A fitted model's guesses for real and hypothetical materials (not first-principles results)

Compound & Method & Remark & Static dielectric constant ε_0 \\
\hline
a-Si0.5Al0.34Hf0.16O1.83 & ML-DFT-r2SCAN & a learned potential made the glass & 6.65 \\
amorphous Ge61Zr22Si17 oxide & ML-DFT-r2SCAN & a learned potential made the glass & 7.8 \\
a-Al37H18N26Si19 (ρ = 1.978 g/cm³) & ML-DFT-r2SCAN & a learned potential made the glass & 8.3 \\
a-La0.55Si0.21Hf0.15Al0.09O1.68 & ML-DFT-r2SCAN & a learned potential made the glass & 18.2 \\
amorphous La39N38Ga23 oxide & ML-DFT-r2SCAN & a learned potential made the glass & 15.3 \\
amorphous Hf52Si26Ge22 oxide & ML-DFT-r2SCAN & a learned potential made the glass & 10.8 \\
a-Zr0.56Al0.31La0.13O1.78 & ML-DFT-r2SCAN & a learned potential made the glass & 19.6 \\
amorphous Ge49Ta22Cr17In12 oxide & ML-DFT-r2SCAN & a learned potential made the glass & 10.2 \\
a-Si0.81Sr0.19OxNy (N/(N+O) = 0.05) & ML-DFT-r2SCAN & a learned potential made the glass & 6.05 \\
a-Ga0.77La0.23O1.5 & ML-DFT-r2SCAN & a learned potential made the glass & 14.3 \\
a-B0.39Al0.33Zn0.15Si0.13O1.49 & ML-DFT-r2SCAN & a learned potential made the glass & 6.19 \\
a-Zr0.8Si0.15P0.05O2.025 & ML-DFT-r2SCAN & a learned potential made the glass & 18.5 \\
a-B0.62Mg0.23Si0.15OxNy (N/(N+O) = 0.2) & ML-DFT-r2SCAN & a learned potential made the glass & 5.56 \\
amorphous Se45Hf30Nb25 oxide & ML-DFT-r2SCAN & a learned potential made the glass & 13.6 \\
a-Hf0.65Zr0.27Si0.08O2 & ML-DFT-r2SCAN & a learned potential made the glass & 19.0 \\
amorphous Sn52Ge25Zn23 oxide & ML-DFT-r2SCAN & a learned potential made the glass & 13.1 \\
a-Ga34Sb19Se47 & ML-DFT-r2SCAN & a learned potential made the glass & 17.3 \\
a-Zr0.83Ti0.17O2 & ML-DFT-r2SCAN & a learned potential made the glass & 24.7 \\
amorphous Hf88Fe12 oxide & ML-DFT-r2SCAN & a learned potential made the glass & 19.1 \\
a-Si0.93Ca0.07OxNy (N/(N+O) = 0.36) & ML-DFT-r2SCAN & a learned potential made the glass & 6.14 \\
amorphous Ti46Hf29Co21Ga4 oxide & ML-DFT-r2SCAN & a learned potential made the glass & 21.9 \\
amorphous Sn60As40 oxide & ML-DFT-r2SCAN & a learned potential made the glass & 12.1 \\
a-Se40Si21Te39 & ML-DFT-r2SCAN & a learned potential made the glass & 11.1 \\
amorphous Zn65Fe22Ge13 oxide & ML-DFT-r2SCAN & a learned potential made the glass & 12.5 \\